Estimates from a network trained on simulations.

ML-HSEsol run on B2BeSe4 (space group I-4) finished: net magnetization = 0.000 μ_B/atom
ML-DFT-r2SCAN run on Zn8SiNi8Ge3 (space group I41/amd) finished: net magnetization = 0.000 μ_B/atom
ML-DFT-r2SCAN run on V3S4 (space group P63/m) finished: net magnetization = 0.000 μ_B/atom
ML-r²SCAN+rVV10 run on In6Ir5 (space group I4/mmm) finished: net magnetization = 0.000 μ_B/atom
ML-DFT-r2SCAN run on PtSY2 (space group Cmcm) finished: net magnetization = 0.000 μ_B/atom
ML-DFT-r2SCAN run on B3SmTa (space group Cmcm) (remark: 4f moments left out) finished: net magnetization = 0.000 μ_B/atom
ML-DFT-r2SCAN run on CuZn4Tl2 (space group P42/mnm) finished: net magnetization = 0.000 μ_B/atom
ML-r²SCAN+rVV10 run on Sn2SeTe (space group P21/m) finished: net magnetization = 0.000 μ_B/atom